Surrogate-model predictions

* MoSi<sub>2</sub>(001) [I4/mmm]/CdSiAs<sub>2</sub>(110) [I-42d]: estimated r²SCAN+rVV10 (remark: this method failed a lab check: work of separation) work of separation 1.4 J m⁻²
* Cs<sub>2</sub>ZrCl<sub>6</sub>(100) [Fm-3m]/Bi<sub>12</sub>SiO<sub>20</sub>(100) [I23]: estimated r²SCAN+rVV10 work of separation 0.3 J m⁻²
* P6/mmm AlB2(10-11) on Pmc21 InGaN2(100) [wurtzite (11-20)]: estimated r²SCAN+rVV10 (remark: this method failed a lab check: work of separation) work of separation 2.4 J m⁻²
* Nb(110) [Im-3m]/ScPtSb(100) [F-43m]: estimated r²SCAN+rVV10 (remark: this method failed a lab check: work of separation) work of separation 2.5 J m⁻²
* Ta<sub>2</sub>C(01-11) [P-3m1]/ThN(111) [Fm-3m]: estimated r²SCAN+rVV10 work of separation 3 J m⁻²
* Cu<sub>15</sub>Si<sub>4</sub>(100) [I-43d]/NbTe<sub>4</sub>(100) [P4/mcc]: estimated r²SCAN+rVV10 work of separation 1.2 J m⁻²
* Fm-3m TbN(100) on Pnma ScAlO3(100): estimated r²SCAN+rVV10 work of separation 1.5 J m⁻²
* Ag(111) [Fm-3m]/Ca<sub>2</sub>Si(001) [Pnma]: estimated r²SCAN+rVV10 (remark: this method failed a lab check: work of separation) work of separation 1.5 J m⁻²
* Ag(111) [Fm-3m]/Pb(111) [Fm-3m]: estimated r²SCAN+rVV10 work of separation 1.5 J m⁻²
* InN(10-10) [P6<sub>3</sub>mc]/BaHfN<sub>2</sub>(001) [P4/nmm]: estimated r²SCAN+rVV10 work of separation 1.1 J m⁻²
* PdTe(10-11) [P6<sub>3</sub>/mmc]/Pt<sub>6</sub>Si<sub>5</sub>(001) [P2<sub>1</sub>/m]: estimated r²SCAN+rVV10 work of separation 2 J m⁻²
* TlBiS<sub>2</sub>(01-12) [R-3m]/As<sub>2</sub>S<sub>3</sub>(010) [P2<sub>1</sub>/c]: estimated r²SCAN+rVV10 work of separation 0.3 J m⁻²
* P-421c Pd4S(110) on Fd-3m TiW(100) [bcc (100)]: estimated r²SCAN+rVV10 work of separation 4.9 J m⁻²
* Nb<sub>2</sub>GaC(0001) [P6<sub>3</sub>/mmc]/Ba<sub>3</sub>P<sub>2</sub>O<sub>8</sub>(01-15) [R-3m]: estimated r²SCAN+rVV10 (remark: this method failed a lab check: work of separation) work of separation 1.3 J m⁻²
* NdB<sub>6</sub>(111) [Pm-3m]/Tl(0001) [P6<sub>3</sub>/mmc]: estimated r²SCAN+rVV10 work of separation 0.9 J m⁻²
* Ti(0001)/BaF<sub>2</sub>(110) stack: estimated r²SCAN+rVV10 (remark: this method failed a lab check: a work of adhesion's change between two substrates) work of separation 0.9 J m⁻²
* Pd<sub>3</sub>Sn(110) [Pm-3m]/YbSi<sub>2</sub>(10-11) [P6/mmm]: estimated r²SCAN+rVV10 work of separation 3.1 J m⁻²
* TaMoN(001) [P4/nmm]/RbCl(100) [Fm-3m]: estimated r²SCAN+rVV10 (remark: this method failed a lab check: work of separation) work of separation 0.4 J m⁻²
* Pnma Ni2Si(001) on I4/mcm Ni2B(211): estimated r²SCAN+rVV10 work of separation 3.9 J m⁻²
* P21/m NbSe3(001) on Pm-3m PbTiO3(110): estimated r²SCAN+rVV10 (remark: this method failed a lab check: work of separation) work of separation 0.6 J m⁻²
* CoAl(110)/LiCl(110) stack: estimated r²SCAN+rVV10 (remark: this method failed a lab check: a work of adhesion's change between two substrates) work of separation 0.4 J m⁻²
* MgCu<sub>2</sub>(100) [Fd-3m]/TiSe<sub>2</sub>(0001) [P-3m1]: estimated r²SCAN+rVV10 work of separation 1.3 J m⁻²
* LaCd(111) [Pm-3m]/BaMg<sub>2</sub>P<sub>2</sub>(0001) [P-3m1]: estimated r²SCAN+rVV10 (remark: this method failed a lab check: work of separation) work of separation 1.2 J m⁻²
* TiW(110) [Fd-3m] [bcc (110)]/ZrMo<sub>2</sub>(110) [Fd-3m]: estimated r²SCAN+rVV10 work of separation 4.6 J m⁻²
* ZrNi<sub>3</sub>(0001) [P6<sub>3</sub>/mmc]/CeO<sub>2</sub>(111) [Fm-3m]: estimated r²SCAN+rVV10 (remark: this method failed a lab check: work of separation) work of separation 2 J m⁻²
* R-3m Y2C(10-14) on P63/mmc PtSb(10-10): estimated r²SCAN+rVV10 work of separation 2 J m⁻²
* SrPd<sub>5</sub>(10-10) [P6/mmm]/LaSeF(10-12) [P6<sub>3</sub>/mmc]: estimated r²SCAN+rVV10 (remark: this method failed a lab check: work of separation) work of separation 1.8 J m⁻²
* HfTe<sub>2</sub>(0001) [P-3m1]/YPt<sub>2</sub>(111) [Fd-3m]: estimated r²SCAN+rVV10 work of separation 1.3 J m⁻²
* Ta<sub>3</sub>N<sub>5</sub>(001) [Cmcm]/InAs(110) [F-43m]: estimated r²SCAN+rVV10 work of separation 0.7 J m⁻²
* Fm-3m HfN(100) on Pnma Ni2Si(100): estimated r²SCAN+rVV10 work of separation 3.5 J m⁻²
* P-3m1 HfTe2(0001) on R-3m Al4C3(0001): estimated r²SCAN+rVV10 (remark: this method failed a lab check: work of separation) work of separation 0.4 J m⁻²
* LuIr<sub>2</sub>(111) [Fd-3m]/TaSi<sub>2</sub>(0001) [P6<sub>4</sub>22]: estimated r²SCAN+rVV10 work of separation 5.2 J m⁻²